These notes report only estimates from a machine-learned model of what the named methods would give, not calculations or measurements. Some random noise has been added.

When Cu(111) in contact with molybdenum disilicide-type WSi2(001) across an interface containing 1/2 ML of O (remark: not checked against measurements) is treated with estimated r2SCAN, the interfacial work of separation (both surfaces relaxed, impurity retained by the one that binds it more strongly) is 0.7 J/m².
For the relaxed separation energy per unit area of Al3Sc(111) in contact with rutile-type IrO2(100) across an interface containing 7.8 H atoms per square nanometre (remark: this method has passed no lab check, and failed one on pairs that react), estimated r2SCAN+rVV10 yields about 5.1 J/m².
When Fe(110) bonded to BaO-ended cubic perovskite-type BaSnO3(001) with an amount of Cl equivalent to 1/2 ML in between (remark: this method failed a lab check: a work of adhesion's change between two substrates) is treated with estimated r2SCAN+rVV10, the relaxed film-substrate work of separation is 0.47 J/m².
At the estimated r2SCAN level, the work of separation (relaxed separated slabs minus the joined interface, per unit area, with the impurity on its preferred side) for Sb(0001) bonded to tugarinovite-type MoO2(010) with F impurities at 4.7e14 cm⁻² in between (remark: not checked against measurements) is about 0.1 J/m².
In estimated r2SCAN+rVV10, the interfacial work of separation (both surfaces relaxed, impurity retained by the one that binds it more strongly) associated with Bi(0001) deposited over C impurities at 1.1e15 cm⁻² on MoN-ended δ-MoN-type MoN(11-20) (remark: this method has passed no lab check, and failed one on pairs that react) is about 0.8 J/m².
Q: What is the estimated r2SCAN relaxed separation work (lower of the values for leaving the impurity on the film or on the substrate) for an overlayer of CuZn(110) on Zr-ended 211 MAX-type Zr2SnC(0001) with Mg at a dose of 7.1e14 cm^-2 at the buried interface (remark: not checked against measurements)? A: 2.1 J/m².
[estimated r2SCAN] The relaxed separation work for the Ni(001)/TiO2(110) (rutile structure) stack with 14.4 atoms of C per square nanometre between the layers (remark: not checked against measurements) is 0.53 J/m².
